1. C16H12Cl4N2O2 (C2/c): ML-hybrid DFT (HSE06) electronic part of the relative permittivity (ε_el) 2.97
2. Co(0001) on MgTiO3(10−14) (ilmenite structure): ML-r2SCAN+rVV10 with HSE06 band edges Schottky barrier to the conduction band 1.20 eV
3. melt-quenched amorphous Si0.543C0.298N0.16:H (6 at.% H, ρ = 1.372 g/cm³): ML-r2SCAN+rVV10 (remark: a learned potential made the glass) ΔE_f 0.03 eV per atom
4. SnS2 (stannic sulfide) (P6_3/mmc), As on the S site: an ML model of the study of a defect (r2SCAN+rVV10, against HSE06's band edges) (remark: further charges may be stable) E_f(defect) at E_F = (E_V + E_C)/2 for the most favorable chemical potentials 1.44 eV